Please note that all values here are machine-learned estimates of the indicated method's results, not actual calculations or measurements. Some random noise has been added.

Modelling the titanium interstitial sitting between the CoSi<sub>2</sub> film and the SiGe (100) surface (remark: an idealized interface) with estimated DFT (r2SCAN), one finds that the energy of segregation (dopant at the optimal interface site minus dopant in the semiconductor) is about -3.32 eV.
Question: For an interface between Mo<sub>3</sub>Si (A15) and Si (111) containing tellurium at a site normally held by Si (remark: an idealized interface), what is the best-site segregation energy in estimated DFT (r2SCAN)? Answer: -1.25 eV.
What does estimated DFT (r2SCAN) give for the segregation energy per dopant atom of one chromium atom in an interstitial position at the interface of TiPdGe on SiGe (100) (remark: an idealized interface)? -1.93 eV.
Estimated DFT (r2SCAN) interfacial dopant segregation energy for an extra zinc atom between lattice sites at the interface between NbSi<sub>2</sub> and SiGe (100) (remark: an idealized interface): about -1.83 eV.
The estimated DFT (r2SCAN) minimum segregation energy (interface minus semiconductor interior, at the most favourable site) for the boron-on-Si substitution at the interface between Mo and Si (111) (remark: an idealized interface) is -0.8 eV.
The value we adopt for the estimated DFT (r2SCAN) dopant segregation energy (best interface site relative to the semiconductor interior, negative if the interface is preferred) of the Cl_i defect at the interface that Si (100) forms with Pt (remark: an idealized interface) is -3.6 eV.
The estimated DFT (r2SCAN) data give the bulk-to-interface segregation energy for substitutional antimony sitting between the HfGe film and the Si (100) surface (remark: an idealized interface) as about -1.1 eV.
For beryllium occupying one Ge site at the junction of Yb and Ge (110) (remark: an idealized interface), the bulk-to-interface transfer energy (dopant energy at the best interface site minus that in the semiconductor) expected from estimated DFT (r2SCAN) is -1.3 eV.
Estimated segregation energy (energy change on moving the dopant from inside the semiconductor to its most stable interface site) for the tantalum interstitial at the SiGe (110) face beneath a layer of Nb (remark: an idealized interface) (estimated DFT (r2SCAN)): about -3.2 eV.
